Machine-learning estimates for known or invented materials (not simulated directly).

| Crystal | Symmetry | Theory | Surface energy [J/m²] |
|---|---|---|---|
| Y$_5$HfMg$_3$Mn$_3$Ga$_3$ (001) | Immm, #71 | ML-r2SCAN+rVV10 | 1.27 |